Machine-learning estimates for known or invented materials

1. Cs5BH2PdF14 (R-3m): ML-DFT-r2SCAN effective mass of electrons 23.6 m_0
2. La3ScSe6 (Cmc21): ML-r2SCAN+rVV10 effective mass of electrons 1.58 m_0
3. RaCo3V2O8(ORb)2 (R-3m): ML-r2SCAN+U effective mass of electrons 8.7 m_0
4. GdSeCl (Pmmn): ML-r2SCAN+rVV10 effective mass of electrons 4.3 m_0
5. C6H8ClVO (P21/c): ML-r2SCAN+rVV10 effective mass of electrons 18.1 m_0
6. KH2F3 (C2/c): ML-DFT-r2SCAN effective mass of electrons 0.58 m_0
7. Ti2NbSn2Bi7O21 (C2): ML-DFT-r2SCAN effective mass of electrons 1.27 m_0
8. YHfSbO6 (P-31c): ML-DFT-r2SCAN effective mass of electrons 0.66 m_0
9. francium zinc antimonide (Fr4ZnSb2) (R-3m): ML-r2SCAN+rVV10 effective mass of electrons 0.209 m_0
10. Tm4GaAsS9 (C2): ML-DFT-r2SCAN effective mass of electrons 1.14 m_0
11. GaSbTe2 (Pnma): ML-r2SCAN+rVV10 effective mass of electrons 0.30 m_0
12. gadolinium gold gallium oxide (Gd8AuGa7O24) (I-4m2): ML-DFT-r2SCAN effective mass of electrons 2.9 m_0